| crystal | functional | energy per unit area to separate the interface into unrelaxed slabs [J m-2] |
|---|---|---|
| α-In2Se3 monolayer (octahedral In down)/Sb (0001) | ML-r2SCAN+rVV10 | 0.29 |